Properties predicted by machine learning for real and hypothetical materials:

ML-DFT-r2SCAN run on amorphous Si67Al33 oxide (remark: a learned potential made the glass) finished: formation energy = -2.95 eV/atom